Learned estimates of DFT results:

| crystal | space group | functional | remark | result |
|---|---|---|---|---|
| TiTeO4(012) surface | Pnna | ML-r²SCAN | - | γ_surf 0.65 J m⁻² |
| ScNi3H | R3m | ML-r²SCAN | - | bulk modulus K 165 GPa |
| Fe3W on amorphous Al2O3 with 2 O/nm² between them | - | ML-r²SCAN | a learned potential made the glass | unrelaxed W_ad 2.13 J m⁻² |
| amorphous Pu85Nb15 oxide | - | ML-r²SCAN | a learned potential made the glass | low-frequency dielectric constant 19.7 |